Ba₄Si₃O₈(O₂)₂ [No. 15]; ML-HSE; estimated bandgap: 5.39 eV